Estimates, from a fitted model

For each compound: ML-estimated Debye temperature [K]; ML-estimated average atomic volume [Å³]
LuTaMn4: 336 14.9
CuIr2Te3.81S0.19 [P-3m1]: 158 23
Mn7Co2: 441 12.4
Os2Sb: 287 17.0
SrPt0.76B0.24Ge: 236 22
AgAl2 [Fm-3m]: 319 17.0
Cs3Si4Pt: 181 33
Cl2O12Si3Sr3: 419 14.2
InCoO3: 467 10.3
NdFeSn3: 234 23
TiRhIn: 285 17.0
TiZrTaN3: 598 10.8
Ge0.4C0.6: 817 10.8
YbIn2: 209 26
YNiW4: 298 16.8
BaNi2Sb2 [P21/m]: 208 23
LaYGe3: 282 23
Zr0.18Ta0.82 [Im-3m]: 241 18.9
SrCu2As1.92Sb0.08: 254 19.1
Mn0.9Ga0.1: 424 12.9
LaRhGa4Sn2: 261 21
RhSi2: 391 14.7
Na0.56Li0.44Ag2PS4: 233 21
LaYSi2Rh: 335 21
SmSb2Au: 203 24
HfNi2Ge: 297 13.8
LaCrP3 [P63/mmc]: 386 18.3
InNi4Ag: 302 13.3
Sb0.84Te0.04Ir0.9S0.96: 331 18.3
Al2Cr3C [P4132]: 452 11.6
S13Yb: 184 26
Ba0.85In0.2Ir3.8As12: 301 19.3